Estimates for ideal, clean interfaces

According to surrogate r2SCAN+rVV10, orthorhombic FeAl$_6$(001) grown on tetragonal Sn(100) has a work of separation per unit area of 1.6 J/m2.

At the surrogate r2SCAN+rVV10 level, monoclinic TaSe$_3$(001) grown on cubic AuZn(100) shows a work of separation per unit area of 1.2 J/m2.

At the surrogate r2SCAN+rVV10 level, orthorhombic Nb$_2$B$_3$(010) grown on cubic ScPt$_3$(100) shows a work of separation per unit area of 4.8 J/m2.

At the surrogate r2SCAN+rVV10 level, cubic LaSb(100) grown on cubic TiN(100) shows a work of separation per unit area of 0.9 J/m2.

According to surrogate r2SCAN+rVV10, tetragonal LaOF(001) grown on cubic GeTe(110) has a work of separation per unit area of 0.4 J/m2.

At the surrogate r2SCAN+rVV10 level, Cmcm ZrSi2(001) on R-3c Ga2O3(01-12) (remark: this method failed a lab check: work of separation) shows a work of separation per unit area of 2 J/m2.

At the surrogate r2SCAN+rVV10 level, tetragonal TiH$_2$(101) grown on cubic LaRu$_2$(100) shows a work of separation per unit area of 2.8 J/m2.

According to surrogate r2SCAN+rVV10, bcc Cr(111) grown on cubic LaZn(110) has a work of separation per unit area of 2.5 J/m2.

According to surrogate r2SCAN+rVV10, monoclinic Sr$_2$Ru$_3$O$_{10}$(10$\bar{1}$) grown on rhombohedral perovskite LaCuO$_3$(01$\bar{1}$2) has a work of separation per unit area of 1.6 J/m2.

At the surrogate r2SCAN+rVV10 level, hexagonal NiAs(10$\bar{1}$0) grown on monoclinic ScTaO$_4$(110) (remark: this method failed a lab check: work of separation) shows a work of separation per unit area of 0.6 J/m2.

At the surrogate r2SCAN+rVV10 level, R-3m PdCoO2(0001) on Pm-3n V3Sb(110) shows a work of separation per unit area of 5.9 J/m2.

At the surrogate r2SCAN+rVV10 level, K(110) deposited on N-terminated antiperovskite-type Ti$_3$AlN(001) (remark: this method has passed no lab check, and failed one on pairs that react) shows an interface separation energy of 0.7 J/m2.

According to surrogate r2SCAN+rVV10, cubic Sc$_3$InN(110) grown on hexagonal K$_3$Bi(0001) (remark: this method failed a lab check: work of separation) has a work of separation per unit area of 0.9 J/m2.

At the surrogate r2SCAN+rVV10 level, tetragonal HfH$_2$(101) grown on pyroxene-type BiGaO$_3$(010) (remark: this method failed a lab check: work of separation) shows a work of separation per unit area of 0.3 J/m2.

At the surrogate r2SCAN+rVV10 level, Ag(001) deposited on orthorhombic perovskite-type CaTiO$_3$(100) (remark: this method failed a lab check: a work of adhesion's change between two substrates) shows an interface separation energy of 0.7 J/m2.

According to surrogate r2SCAN+rVV10, tetragonal FePt(001) grown on body-centered cubic Ta(110) has a work of separation per unit area of 6 J/m2.

According to surrogate r2SCAN+rVV10, rhombohedral Y$_2$C(0001) grown on B2 HoHg(111) has a work of separation per unit area of 2.2 J/m2.

According to surrogate r2SCAN+rVV10, full-Heusler Co$_2$FeAl(111) grown on cubic SrMg(100) has a work of separation per unit area of 2.9 J/m2.

At the surrogate r2SCAN+rVV10 level, P4/mbm YB4(100) on P-3m1 SrZn2P2(0001) (remark: this method failed a lab check: work of separation) shows a work of separation per unit area of 2.1 J/m2.

At the surrogate r2SCAN+rVV10 level, cubic PbTe(110) grown on tetragonal ZnF$_2$(110) shows a work of separation per unit area of 0.6 J/m2.

At the surrogate r2SCAN+rVV10 level, Cmcm LaRh(010) on I4/mcm Cr5B3(112) shows a work of separation per unit area of 2.7 J/m2.

At the surrogate r2SCAN+rVV10 level, tetragonal VNi$_3$(101) grown on α-Ga(001) shows a work of separation per unit area of 3.9 J/m2.

According to surrogate r2SCAN+rVV10, Fm-3m Pd(100) on Ccce AuSn4(001) has a work of separation per unit area of 3.3 J/m2.

At the surrogate r2SCAN+rVV10 level, Fddd RuGa2(010) on P63/mmc Na3P(0001) shows a work of separation per unit area of 1.3 J/m2.

According to surrogate r2SCAN+rVV10, rhombohedral LiPb(10$\bar{1}$1) grown on orthorhombic TiSi(210) has a work of separation per unit area of 1.3 J/m2.

According to surrogate r2SCAN+rVV10, high-temperature BaSiO$_3$(001) grown on tetragonal AlInP$_2$(001) [zincblende (100)] has a work of separation per unit area of 0.9 J/m2.

According to surrogate r2SCAN+rVV10, Be(0001) deposited on rutile-type IrO$_2$(101) (remark: this method has passed no lab check, and failed one on pairs that react) has an interface separation energy of 4.7 J/m2.

According to surrogate r2SCAN+rVV10, tetragonal Nb$_{21}$S$_8$(110) grown on NiAs-type RhTe(10$\bar{1}$0) has a work of separation per unit area of 3.1 J/m2.

According to surrogate r2SCAN+rVV10, hexagonal SrPd$_5$(11$\bar{2}$1) grown on orthorhombic P(010) (remark: this method failed a lab check: work of separation) has a work of separation per unit area of 2 J/m2.

At the surrogate r2SCAN+rVV10 level, cubic Pd$_{13}$Te$_3$(111) grown on monoclinic CaGa$_4$O$_7$(20$\bar{1}$) (remark: this method failed a lab check: work of separation) shows a work of separation per unit area of 1.7 J/m2.

According to surrogate r2SCAN+rVV10, Fm-3m Co(111) on I4/mcm CuAl2(110) has a work of separation per unit area of 3.7 J/m2.

At the surrogate r2SCAN+rVV10 level, cubic CdF$_2$(111) grown on trirutile-type MgTa$_2$O$_6$(100) shows a work of separation per unit area of 1.3 J/m2.